Surrogate-model predictions

cubic Y2O3 [Ia-3], Ta on Y's site next to Zr on Y's site / ML-estimated hybrid DFT (HSE06) (remark: shallow levels aren't counted) / transition level above valence band (+3/+2): 4.22 eV
zinc-blende SiGe [F4̄3m], Ca–Li defect pair (Ca_{Ge}–Liᵢ), atomically ordered alloy / ML-hybrid DFT (HSE06) (remark: shallow levels aren't counted) / transition level above valence band (0/-1): 0.27 eV
monoclinic ZrO2 [P21/c], B on Zr's site next to interstitial N / estimated hybrid DFT (HSE06) (remark: shallow levels aren't counted) / transition level above valence band (0/-2): 3 eV
HZO [Pc], Li–Y defect pair (Li_{Zr}–Y_{Zr}), atomically ordered alloy / ML-hybrid DFT (HSE06) (remark: shallow levels aren't counted) / transition level above valence band (-2/-4): 1.95 eV
c-indium oxide, Be–Na defect pair (Be_{In}–Naᵢ) / surrogate hybrid DFT (HSE06) (remark: shallow levels aren't counted) / transition level above valence band (+1/0): 0.77 eV
α-alumina [R3̄c], Fe–Zr defect pair (Fe_{Al}–Zr_{Al}) / estimated hybrid DFT (HSE06) (remark: shallow levels aren't counted) / transition level above valence band (0/-1): 6.32 eV
zircon-type hafnium silicate, defect pair of a Nb dopant on a Si site and a vanadium interstitial / ML-predicted hybrid DFT (HSE06) (remark: shallow levels aren't counted) / transition level above valence band (0/-1): 5.5 eV
wurtzite ZnO [P63mc], C on O's site next to Ti on Zn's site / ML-estimated hybrid DFT (HSE06) (remark: shallow levels aren't counted) / transition level above valence band (+1/0): 2.29 eV
zinc-blende silicon carbide, Ge–In defect pair (Ge_{Si}–In_{C}) / ML-estimated hybrid DFT (HSE06) (remark: shallow levels aren't counted) / transition level above valence band (0/-1): 1.53 eV
hafnium oxide [Pca2₁], S–Ta defect pair (S_{O}–Ta_{Hf}) / ML-hybrid DFT (HSE06) (remark: shallow levels aren't counted) / transition level above valence band (-3/-4): 5.51 eV
diamond (carbon), Pt–S defect pair (Pt_{C}–S_{C}) / ML-hybrid DFT (HSE06) (remark: shallow levels aren't counted) / transition level above valence band (+1/0): 1.91 eV
α-quartz SiO2 [P3221], F on O's site next to O on Si's site / surrogate hybrid DFT (HSE06) (remark: shallow levels aren't counted) / transition level above valence band (+2/+1): 0.43 eV
wurtzite gallium nitride [P6₃mc], Ag–Ni defect pair (Ag_{Ga}–Niᵢ) / ML-hybrid DFT (HSE06) (remark: shallow levels aren't counted) / transition level above valence band (+2/+1): 0.07 eV
IGZO [P2/m], Na–H defect pair (Na_{In}–Hᵢ), atomically ordered alloy / surrogate hybrid DFT (HSE06) (remark: shallow levels aren't counted) / transition level above valence band (+1/0): 0.27 eV
diamond cubic silicon, Cu–Ga defect pair (Cu_{Si}–Ga_{Si}) / ML-estimated hybrid DFT (HSE06) (remark: shallow levels aren't counted) / transition level above valence band (-1/-2): 0.96 eV
germanium-I, Cu–Ge defect pair (Cuᵢ–Geᵢ) / ML-hybrid DFT (HSE06) (remark: shallow levels aren't counted) / transition level above valence band (+3/+1): 0.07 eV